Estimates for ideal, clean interfaces

Pnma Ni2Ge(100) on Pm-3m LiTl(100)
functional: ML-estimated r2SCAN+rVV10
separation work: 2 J m-2

trirutile Bi$_{2}$MgO$_{6}$ (100) covered by fcc Rh (111)
functional: ML-estimated r2SCAN+rVV10
remark: this method failed a lab check: work of separation
separation work: 3.2 J m-2

cubic SrMg (111) covered by α-Pa (110)
functional: ML-estimated r2SCAN+rVV10
separation work: 1.9 J m-2

rhombohedral Sb$_{2}$Te$_{3}$ (0001) covered by cubic LaZn (110)
functional: ML-estimated r2SCAN+rVV10
remark: this method failed a lab check: work of separation
separation work: 1.7 J m-2

P63mc MoN(11-20) on Pm-3m TaIr3(111)
functional: ML-estimated r2SCAN+rVV10
separation work: 4.5 J m-2

I4/mcm W5Si3(101) on Fdd2 PtF4(010)
functional: ML-estimated r2SCAN+rVV10
remark: this method failed a lab check: work of separation
separation work: 4.5 J m-2

tetragonal CuInS$_{2}$ (110) covered by body-centered tetragonal In (110)
functional: ML-estimated r2SCAN+rVV10
remark: this method failed a lab check: work of separation
separation work: 0.8 J m-2

P63/mmc Zr(10-10) on R-3m Ba2PCl(0001)
functional: ML-estimated r2SCAN+rVV10
remark: this method failed a lab check: work of separation
separation work: 0.9 J m-2

hexagonal TaSi$_{2}$ (10$\bar{1}$1) covered by fcc Co (110)
functional: ML-estimated r2SCAN+rVV10
separation work: 5 J m-2

Fd-3m ZnAl2O4(100) on Fm-3m LiF(100)
functional: ML-estimated r2SCAN+rVV10
separation work: 0.7 J m-2

tetragonal CaMoO$_{4}$ (112) covered by WC-type MoP (10$\bar{1}$0)
functional: ML-estimated r2SCAN+rVV10
remark: this method failed a lab check: work of separation
separation work: 0.5 J m-2

cubic V$_{3}$Si (111) covered by hexagonal V$_{2}$AlC (0001)
functional: ML-estimated r2SCAN+rVV10
separation work: 4.7 J m-2

P-6m2 NbN(10-12) on I4/mmm XeF2(101)
functional: ML-estimated r2SCAN+rVV10
remark: this method failed a lab check: work of separation
separation work: 4.6 J m-2

Cmcm Nb2B3(010) on Pm-3m BaNbO3(100)
functional: ML-estimated r2SCAN+rVV10
separation work: 2.6 J m-2

rhombohedral KLaO$_{2}$ (10$\bar{1}$4) covered by tetragonal Mo$_{5}$Si$_{3}$ (110)
functional: ML-estimated r2SCAN+rVV10
remark: this method failed a lab check: work of separation
separation work: 1 J m-2

cubic PdCu$_{3}$ (111) covered by orthorhombic Ni$_{3}$B (010)
functional: ML-estimated r2SCAN+rVV10
separation work: 4 J m-2

cubic BeSe (100) covered by hexagonal V$_{2}$AlC (0001)
functional: ML-estimated r2SCAN+rVV10
remark: this method failed a lab check: work of separation
separation work: 2.1 J m-2

orthorhombic Sc$_{2}$Se$_{3}$ (001) covered by monoclinic BaTi$_{2}$O$_{5}$ (001)
functional: ML-estimated r2SCAN+rVV10
separation work: 0.7 J m-2

TiSi$_{2}$ (001) [Fddd] covered by orthorhombic Ru$_{2}$Si (100)
functional: ML-estimated r2SCAN+rVV10
separation work: 5.1 J m-2

rhombohedral Bi$_{2}$Te$_{3}$ (0001) covered by trigonal SiTe$_{2}$ (0001)
functional: ML-estimated r2SCAN+rVV10
remark: this method failed a lab check: work of separation
separation work: 0.2 J m-2

hexagonal MnAs (10$\bar{1}$0) covered by hexagonal WC (11$\bar{2}$0)
functional: ML-estimated r2SCAN+rVV10
separation work: 2.2 J m-2

trigonal CaMg$_{2}$Sb$_{2}$ (0001) covered by anti-ThCr2Si2-type La$_{2}$BiO$_{2}$ (103)
functional: ML-estimated r2SCAN+rVV10
remark: this method failed a lab check: work of separation
separation work: 1 J m-2

Pb(001) on Al2O3(100) (β-gallia structure)
functional: ML-estimated r2SCAN+rVV10
remark: this method failed a lab check: a work of adhesion's change between two substrates
ideal work of separation (W$_{sep}$): 0.4 J m-2

monoclinic Ga$_{2}$S$_{3}$ (010) covered by tetragonal ZrO$_{2}$ (101)
functional: ML-estimated r2SCAN+rVV10
separation work: 0.6 J m-2

trigonal BaMg$_{2}$P$_{2}$ (0001) covered by hexagonal Nb$_{2}$GaC (0001)
functional: ML-estimated r2SCAN+rVV10
remark: this method failed a lab check: work of separation
separation work: 2 J m-2

Ru (0001) in contact with Al-terminated 211 MAX-type V$_{2}$AlC (0001)
functional: ML-estimated r2SCAN+rVV10
remark: this method has passed no lab check, and failed one on pairs that react
ideal work of separation (W$_{sep}$): 4.8 J m-2

perovskite CaSnO$_{3}$ (100) covered by tetragonal TiAl (110)
functional: ML-estimated r2SCAN+rVV10
remark: this method failed a lab check: work of separation
separation work: 3.1 J m-2

NiAs-type RhTe (10$\bar{1}$0) covered by cubic TaC (100)
functional: ML-estimated r2SCAN+rVV10
separation work: 1 J m-2

Fm-3m Au(110) on P-62m Pd2Si(10-10)
functional: ML-estimated r2SCAN+rVV10
separation work: 2.6 J m-2

orthorhombic InGaN$_{2}$ (100) [wurtzite (11-20)] covered by cubic LiBr (110)
functional: ML-estimated r2SCAN+rVV10
separation work: 0.6 J m-2

hexagonal NbSe$_{2}$ (0001) covered by cubic SrPd$_{2}$ (100)
functional: ML-estimated r2SCAN+rVV10
separation work: 1.6 J m-2

orthorhombic BaPdS$_{2}$ (110) covered by hexagonal NdGa$_{2}$ (10$\bar{1}$1)
functional: ML-estimated r2SCAN+rVV10
remark: this method failed a lab check: work of separation
separation work: 1.4 J m-2